compound	space group	functional	mean electron effective mass [electron masses]
Rb2TiI2Cl4	I4/mmm	ML-r2SCAN+rVV10	3.0
Mg3In2FeCuTeSe7	P-4	ML-r²SCAN	5.3
Hf3GeO8	P1	ML-r²SCAN	2.06
Ca2CoWO6	C2/m	ML-r2SCAN+U	2.63
Rb2HI2F	P-4m2	ML-r2SCAN+rVV10	0.38
CsH	Fm-3m	ML-r²SCAN	0.46
Cs2RaThSe4	P2/m	ML-r2SCAN+rVV10	0.69
ScAl3Se6	P-31c	ML-r²SCAN	2.24